Estimated by a model fitted to DFT

According to surrogate HSE06, the C_{i}–Nb_{Al} pair in α-alumina (remark: shallow levels aren't counted) has a (2-/1-) CTL below the CBM of 1.95 eV.
According to surrogate r²SCAN, Zn-vacancy-assisted migration of Zn-site La in zinc-blende ZnTe (q = -1) has a migration barrier of 1.61 eV.
At the estimated HSE06 level, the Zr_{Hf}–Ba_{Hf} pair in zircon-type hafnium silicate (remark: shallow levels aren't counted) shows a (0/1+) CTL below the CBM of 6.76 eV.
At the ML-estimated HSE06 level, As on Ga's site next to Be on Ga's site in β-Ga2O3 (C2/m) shows a complex binding energy for As_{Ga}⁰ + Be_{Ga}¹⁻ → (As_{Ga}-Be_{Ga})¹⁻ (> 0 is attractive) of 0.14 eV.
At the estimated HSE06 level, the V_{Si}–Zn_{Si} pair in beta-silicon nitride (No. 176) (remark: shallow levels aren't counted) shows a (3-/2-) CTL above the VBM of 2.38 eV.
At the ML-predicted HSE06 level, the N_{O}–F_{O} pair in tetragonal strontium titanate (No. 140) shows a complex binding energy for F_{O}¹⁺ + N_{O}²⁺ → (F_{O}-N_{O})³⁺ (> 0 is attractive) of -0.08 eV.
At the ML-predicted HSE06 level, the Cu_{i}–Te_{Si} pair in diamond cubic silicon (No. 227) (remark: shallow levels aren't counted) shows a (1+/2+) CTL above the VBM of 0.32 eV.
At the surrogate HSE06 level, the Ge_{B}–C_{As} pair in cubic boron arsenide shows a complex binding energy for Fermi level in the middle of the gap (> 0 is attractive) of 1 eV.